Machine-learning estimates for possibly hypothetical materials.

According to ML-DFT (r2SCAN), ordered Sc2Se0.5S2.5 (C2/m) has a static dielectric constant ε0 of 19.4.

According to ML-r²SCAN and HSE06, Ca5MnO6 (C2/m) has a static dielectric constant ε0 of 19.5.

According to ML-DFT (r2SCAN), Al10Te2O19 (Cmc2_1) has a static dielectric constant ε0 of 10.0.

At the ML-r²SCAN and r²SCAN+rVV10 level, AuAgRb4As2 (Cm) shows a static dielectric constant ε0 of 10.7.

According to ML-r²SCANh, W4Zn4Ag2SiO16F6 (C2/m) has a static dielectric constant ε0 of 13.2.

According to ML-r²SCAN+U and HSE06, Ti2MgO4 (P2_1/c) has a static dielectric constant ε0 of 15.9.

According to ML-r²SCAN+U+rVV10 and HSE06, CuCl3 (C2/m) has a static dielectric constant ε0 of 7.0.

At the ML-DFT (r2SCAN) level, Pr2O2Se (P63/mmc) shows a static dielectric constant ε0 of 14.5.